README: all listed values are machine-learned estimates of what the stated method would give and should not be cited as calculations or measurements. Some random noise has been added.

If surrogate r2SCAN is used for Zn(0001) deposited over 6.3e14 N atoms per square centimetre on β-NaFeO2-type LiGaO2(100) (remark: not checked against measurements), the resulting relaxed film-substrate work of separation is about 0.8 J/m2.
Within the surrogate r2SCAN approximation, the relaxed film-substrate work of separation for the Al3Sc(111)/Al-ended V2AlC(0001) (211 MAX structure) stack with Cl at a coverage of 1/3 ML between the layers (remark: not checked against measurements) takes the value 0.1 J/m2.
Evaluating the interfacial work of separation for Sb(0001) bonded to La2O3(0001) (A-type sesquioxide structure) with Cl at 1.43 monolayer coverage in between (remark: not checked against measurements) with surrogate r2SCAN gives 0.4 J/m2.
Result for W(110)/Si-ended CoSi(111) (FeSi structure) with 8.0e14 S atoms per square centimetre between film and substrate (remark: this method has passed no lab check, and failed one on pairs that react), surrogate r2SCAN+rVV10 level, work of separation after relaxation: 1.90 J/m².
With the surrogate r2SCAN functional, the relaxed separation work for MgO(001) (rock salt structure) covered first with 1/3 ML of H and then with Mg(0001) (remark: not checked against measurements) works out to about 0.4 J/m².
